| Crystal | Method | Remark | Formation energy [eV/atom] |
|---|---|---|---|
| HfO$_{2}$-SiO$_{2}$-Nb$_{2}$O$_{5}$ glass (molar ratio 53.7:32:14.3) | ML-r2SCAN+rVV10 | a learned potential made the glass | -3.3 |
| Te$_{64}$Si$_{30}$H$_{6}$ glass (ρ = 2.841 g/cm³) | ML-r2SCAN+rVV10 | a learned potential made the glass | 0.2 |
| Si$_{0.71}$B$_{0.29}$O$_{0.64}$N$_{0.81}$ glass | ML-r2SCAN+rVV10 | a learned potential made the glass | -1.7 |
| amorphous Hf58Ta29Si13 oxide | ML-r2SCAN+rVV10 | a learned potential made the glass | -3.4 |
| TiO$_{2}$-Ta$_{2}$O$_{5}$ glass (molar ratio 72.6:27.4) | ML-r2SCAN+rVV10 | a learned potential made the glass | -3.2 |
| Si$_{0.85}$Al$_{0.15}$O$_{0.51}$N$_{0.94}$ glass | ML-r2SCAN+rVV10 | a learned potential made the glass | -1.7 |
| Sc$_{2}$O$_{3}$-HfO$_{2}$-SiO$_{2}$-Al$_{2}$O$_{3}$ glass (molar ratio 30.5:31.2:27:11.3) | ML-r2SCAN+rVV10 | a learned potential made the glass | -3.5 |
| SiO$_{2}$-B$_{2}$O$_{3}$-Li$_{2}$O glass (molar ratio 57.1:27.9:15) | ML-r2SCAN+rVV10 | a learned potential made the glass | -2.7 |